# Surrogate-model predictions for possibly hypothetical materials (not simulated directly)

[ML-HSE06 hybrid DFT] glassy Si0.14As0.09Sb0.15Se0.62 (remark: a learned potential made the glass): estimated gap without tail states = 2.39 eV
[ML-r2SCAN meta-GGA] glassy Si0.63La0.19Y0.18O1.815 (remark: a learned potential made the glass): estimated gap with tail states = 4.59 eV